Estimated by a model fitted to DFT

Ce(111)/CuAl2-structured Ni2B(112) stack; surrogate r²SCAN+rVV10 (remark: this method has passed no lab check, and failed one on pairs that react); work of separation 3.83 J/m²
face-centered cubic Rh(100)/cubic TiRu(110) stack; surrogate r²SCAN+rVV10; work of separation 5.48 J/m²
I4/mmm Sr4As2O(001) on R-3m Bi2Se3(0001); surrogate r²SCAN+rVV10; work of separation 0.57 J/m²
Pm-3m LaAlO3(110) on P21/m ZrSe3(001); surrogate r²SCAN+rVV10; work of separation 0.47 J/m²
face-centered cubic Rh(100)/cubic TiN(100) stack; surrogate r²SCAN+rVV10; work of separation 3.05 J/m²
cubic LaTe(100)/face-centered cubic Pt(111) stack; surrogate r²SCAN+rVV10; work of separation 3.05 J/m²
orthorhombic Na3AgO2(001)/scheelite-type CaWO4(001) stack; surrogate r²SCAN+rVV10; work of separation 0.62 J/m²
hexagonal Ti(10-10)/trigonal CaMg2Bi2(10-11) stack; surrogate r²SCAN+rVV10 (remark: this method failed a lab check: work of separation); work of separation 1.68 J/m²
orthorhombic SrHfO3(001)/orthorhombic SrZrO3(001) stack; surrogate r²SCAN+rVV10; work of separation 3.35 J/m²
A15 Nb3Te(110)/zinc-blende BN(110) stack; surrogate r²SCAN+rVV10 (remark: this method failed a lab check: work of separation); work of separation 2.36 J/m²
cubic GaAs(110)/orthorhombic LaOS(111) stack; surrogate r²SCAN+rVV10; work of separation 0.5 J/m²
tetragonal Y2BiO2(103)/cubic MgAu(100) stack; surrogate r²SCAN+rVV10; work of separation 1.42 J/m²
Tl(0001)/β-NaFeO2-structured LiGaO2(010) stack; surrogate r²SCAN+rVV10 (remark: this method failed a lab check: a work of adhesion's change between two substrates); work of separation 0.57 J/m²
CdI2-type PdTe2(0001)/β-ThCl4(101) stack; surrogate r²SCAN+rVV10 (remark: this method failed a lab check: work of separation); work of separation 0.19 J/m²
antifluorite Rh2P(110)/hexagonal NiAs(10-11) stack; surrogate r²SCAN+rVV10; work of separation 2.53 J/m²
Fdd2 PtF4(100) on Fm-3m RbCl(100); surrogate r²SCAN+rVV10; work of separation 0.42 J/m²
cubic Co2MnSi(111)/tetragonal MoSi2(110) stack; surrogate r²SCAN+rVV10; work of separation 4.02 J/m²
cubic BaMoO3(111)/MAX-phase V2GaC(0001) stack; surrogate r²SCAN+rVV10; work of separation 2.78 J/m²
bixbyite Ho2O3(110)/monoclinic HfSe3(001) stack; surrogate r²SCAN+rVV10; work of separation 0.47 J/m²
pyrochlore-type La2Zr2O7(110)/tetragonal ZnSiAs2(110) stack; surrogate r²SCAN+rVV10; work of separation 0.94 J/m²
orthorhombic WTe2(001)/cubic MgPd(110) stack; surrogate r²SCAN+rVV10; work of separation 0.99 J/m²
Ca(001)/rutile-structured RuO2(110) stack; surrogate r²SCAN+rVV10 (remark: this method has passed no lab check, and failed one on pairs that react); work of separation 3.65 J/m²
cubic LaRh2(100)/normal spinel MgIn2S4(100) stack; surrogate r²SCAN+rVV10 (remark: this method failed a lab check: work of separation); work of separation 2.65 J/m²
orthorhombic RuB2(001)/NaCl-type NaI(100) stack; surrogate r²SCAN+rVV10 (remark: this method failed a lab check: work of separation); work of separation 1.12 J/m²
hexagonal YSi2(10-11)/monoclinic Pd5B2(201) stack; surrogate r²SCAN+rVV10; work of separation 2.85 J/m²
SiC(100) (F-43m)/rhombohedral LaAlO3(01-12) stack; surrogate r²SCAN+rVV10; work of separation 2.05 J/m²
hexagonal PtSn(10-10)/4H SiC(11-20) stack; surrogate r²SCAN+rVV10 (remark: this method failed a lab check: work of separation); work of separation 1.77 J/m²
tetragonal NbPd3(112)/pyroxene-type BiGaO3(010) stack; surrogate r²SCAN+rVV10 (remark: this method failed a lab check: work of separation); work of separation 1.49 J/m²
cubic Laves phase MgCu2(100)/trigonal HfTe2(0001) stack; surrogate r²SCAN+rVV10; work of separation 0.96 J/m²
cubic HfN(100)/tetragonal Y2Ge2O7(001) stack; surrogate r²SCAN+rVV10 (remark: this method failed a lab check: work of separation); work of separation 1.98 J/m²
rhombohedral PdCoO2(0001)/orthorhombic Pd3Te2(021) stack; surrogate r²SCAN+rVV10; work of separation 3.14 J/m²
tetragonal MnGa(001)/pyrochlore La2Sn2O7(100) stack; surrogate r²SCAN+rVV10 (remark: this method failed a lab check: work of separation); work of separation 2.53 J/m²